Compound  Method  Remark  Estimated Tauc gap [eV]
amorphous Sn19Ge19Bi62  ML-r2SCAN with HSE06's shift  a learned potential made the glass; this method failed a lab check  0.53
glassy (Ta₂O₅)₀.₆₁₃(BaO)₀.₃₈₇  ML-r2SCAN with HSE06's shift  a learned potential made the glass; this method failed a lab check  4.83